Machine-learning estimates, not calculations

{"compound": "P63/mmc Pt2Si3(10-10) on Cmcm ScGe(010)", "method": "surrogate r2SCAN+rVV10", "interfacial work of separation [J/m^2]": 2.24}
{"compound": "Ga(010) on V-terminated V3Si(111)", "method": "surrogate r2SCAN+rVV10", "remark": "this method has passed no lab check, and failed one on pairs that react", "interfacial work of separation [J/m^2]": 3.73}
{"compound": "film of tetragonal TaP(001) on monoclinic HgCdO2(100)", "method": "surrogate r2SCAN+rVV10", "remark": "this method failed a lab check: work of separation", "interfacial work of separation [J/m^2]": 3.81}
{"compound": "film of cubic LaRu2(111) on cubic NdZn(110)", "method": "surrogate r2SCAN+rVV10", "interfacial work of separation [J/m^2]": 2.43}
{"compound": "film of hexagonal WC(10-10) on cubic SrSe(100)", "method": "surrogate r2SCAN+rVV10", "remark": "this method failed a lab check: work of separation", "interfacial work of separation [J/m^2]": 0.83}
{"compound": "P63/mmc TlInS2(0001) on Cmcm BaZnOS(001)", "method": "surrogate r2SCAN+rVV10", "interfacial work of separation [J/m^2]": 0.49}
{"compound": "film of cubic Cu(100) on tetragonal TiAl3(001)", "method": "surrogate r2SCAN+rVV10", "interfacial work of separation [J/m^2]": 3.35}
{"compound": "film of hexagonal Zr(0001) on cubic Fe3O4(110)", "method": "surrogate r2SCAN+rVV10", "interfacial work of separation [J/m^2]": 3.85}